Values estimated by a neural network for real and hypothetical materials (not first-principles results):

MnSiTb (space group #62)
functional: ML-DFT-r2SCAN
remark: 4f moments left out
lead of parallel spins over the best other order: -104 meV per magnetic atom

a-Si0.74Al0.14Hf0.12O1.93
functional: ML-r2SCAN+rVV10
remark: a learned potential made the glass
mean bond length: 1.71 Å

BeCd4Mg3Se8 (space group #26)
functional: ML-DFT-r2SCAN
electronic polarisability: 52 Å³ per formula unit

LaNiRhZn (space group #160)
functional: ML-DFT-r2SCAN
wavelength (dip in reflectance): 598 nm

Au2BiSbSr (space group #129)
functional: ML-r2SCAN+rVV10
interband ε2 (1 eV): 18

Ti3W (space group #166)
functional: ML-DFT-r2SCAN
reflectance (633 nm): 52 %

Au2O3Si (space group #15)
functional: ML-DFT-r2SCAN
vibrational free energy (50 K): 69 meV/atom

CaO20Sr7Tl8 (space group #2)
functional: ML-DFT-r2SCAN
r2SCAN gap without the coupling: 0.7 eV

Fe(110)/Ti-terminated Ti2SnC(0001) (211 MAX type)
functional: ML-r2SCAN+rVV10
spacing: 2.3 Å

aluminum thiophosphate (space group #112), F substituting for S (FS)
functional: ML-DFT-HSE06
remark: further charges may be stable
transition level below conduction band (0/-1): 1.8 eV

I17Ir3NbSTe25 (space group #2), H interstitial (H_i)
functional: ML-r2SCAN+rVV10, against HSE06's band edges
defect's deepest level, from the nearer band edge: 0.39 eV

C7H9O3Cl (space group #14)
functional: ML-r2SCAN+SOC
valence spin splitting coefficient α: 0.000 eV Å

C3Cr4Zn (space group #221), neutral Zn vacancy (VZn)
functional: ML-DFT-r2SCAN
change of the net moment by a vacancy: 0.48 μB

Cu2S3Zn (space group #9)
functional: ML-DFT-r2SCAN
highest polar longitudinal frequency: 348 cm-1

Ca4Nb2O9 (space group #165)
functional: ML-r2SCAN, of the electrons alone, at long wavelengths
birefringence: 0.07

Pd7Pt4Si6 (space group #12)
functional: ML-DFT-r2SCAN
elastic constant (C44): 56 GPa

germanium(IV) sulfide (space group #43)
functional: ML-r2SCAN+rVV10 and r2SCAN
largest longitudinal d: 4 pC/N

CdS2Zn (space group #31), for T = 300 K
functional: ML-DFT-r2SCAN
lattice thermal conductivity (c): 9 W/(m K)

Se4SiTl2Zn (space group #7)
functional: ML-DFT-r2SCAN
vibrational free energy (200 K): -17 meV/atom

Cl10Fe3Ti2 (space group #150)
functional: ML-r2SCAN+U+rVV10
electron density of states mass: 11 m_e

Bi2In4S9(100) (P21/m)/SiO2(10-11) (P3221), fit 2
functional: ML-r2SCAN+rVV10 with HSE06 band edges
conduction offset (film less substrate): -3.1 eV

AsSn4 (space group #68)
functional: ML-DFT-r2SCAN
interband ε2 (3 eV): 16

BBa2InPd6 (space group #166)
functional: ML-DFT-r2SCAN
highest plasma frequency: 3.3 eV

Mn3Nb2Rh (space group #194)
functional: ML-DFT-r2SCAN
interband ε2 (5 eV): 11